formula  space group  functional  remark  result
Sc₅Ga₃(101̄) slab  #12  ML-DFT (r2SCAN)  -  electron work function 3.5 eV
cubic PrMg₂ (110)/HfO₂ (210) (Pca2₁) contact  -  ML-r²SCAN+rVV10 with HSE06 band edges  this method failed a lab check; 4f levels left out  barrier height ΦBn 1.4 eV